# Neural-network predictions for known or invented materials (not calculations)

Crystal; Space group; Functional; Fraction of daylight transmitted by a 10-nm-thick film [%]
orthorhombic YHfCr4; Pmmm; ML-DFT (r2SCAN); 22.8